Estimated by a model fitted to DFT

| Compound | Case | Functional | Result |
|---|---|---|---|
| m-HfO2 | substitutional N on the O site in the first coordination shell of B substituting for Hf | ML-HSE06 | defect-pair binding energy for B_Hf(+1) + N_O(+4) → B_Hf–N_O(+5) 3.77 eV |
| 4H-SiC | Te on Si's site next to interstitial H | ML-estimated HSE06 | energy released by the reaction Te_Si(0) + H_i(-1) → Te_Si–H_i(-1) 0.52 eV |